Estimates for ideal, clean interfaces

## hexagonal ZrTe(101̄0)/hexagonal LaGa₂(0001) junction
ML-predicted r2SCAN+rVV10 results
ideal work of separation (W_sep): 1.9 J m-2

## tetragonal Pd₄S(001)/cubic Co(111) junction
ML-predicted r2SCAN+rVV10 results
ideal work of separation (W_sep): 3.3 J m-2

## cubic GaP(110)/orthorhombic Bi₂Al₄O₉(010) junction
ML-predicted r2SCAN+rVV10 results
ideal work of separation (W_sep): 0.5 J m-2

## monoclinic Ni₅Ge₃(100)/cubic ErAuSn(110) junction
ML-predicted r2SCAN+rVV10 results
remark: this method failed a lab check: work of separation
ideal work of separation (W_sep): 2.8 J m-2

## tetragonal PrOBr(001)/cubic YNiSb(100) junction
ML-predicted r2SCAN+rVV10 results
ideal work of separation (W_sep): 0.5 J m-2

## cubic NiMnSb(110)/tetragonal AgGaSe₂(101) junction
ML-predicted r2SCAN+rVV10 results
remark: this method failed a lab check: work of separation
ideal work of separation (W_sep): 1.1 J m-2

## P6/mmm YCo5(0001) on Im-3m Nb(110)
ML-predicted r2SCAN+rVV10 results
ideal work of separation (W_sep): 4.4 J m-2

## hexagonal YbSi₂(101̄1)/cubic TbHg(100) junction
ML-predicted r2SCAN+rVV10 results
ideal work of separation (W_sep): 2.3 J m-2

## tetragonal In(001)/cubic BaSnO₃(100) junction
ML-predicted r2SCAN+rVV10 results
remark: this method failed a lab check: work of separation
ideal work of separation (W_sep): 1.3 J m-2

## cubic K₂SiF₆(110)/cubic La₂O₃(110) junction
ML-predicted r2SCAN+rVV10 results
ideal work of separation (W_sep): 0.6 J m-2

## hexagonal ThIr₅(0001)/cubic LaRu₂(111) junction
ML-predicted r2SCAN+rVV10 results
ideal work of separation (W_sep): 4.6 J m-2

## I4/mmm WSi2(001) on P4/nmm BiOI(001)
ML-predicted r2SCAN+rVV10 results
remark: this method failed a lab check: work of separation
ideal work of separation (W_sep): 0.3 J m-2

## Ba(110)/AlF₃(112̄0)
ML-predicted r2SCAN+rVV10 results
remark: this method failed a lab check: a work of adhesion's change between two substrates
separation work: 0.6 J m-2

## P4/mmm FePt(001) on P63/mmc MoS2(0001)
ML-predicted r2SCAN+rVV10 results
remark: this method failed a lab check: work of separation
ideal work of separation (W_sep): 1.8 J m-2

## orthorhombic Sr₂Si(100)/orthorhombic NdBO₃(101) junction
ML-predicted r2SCAN+rVV10 results
ideal work of separation (W_sep): 1.2 J m-2

## P-3m1 ZrTe2(0001) on Pnma NiGe(101)
ML-predicted r2SCAN+rVV10 results
ideal work of separation (W_sep): 1 J m-2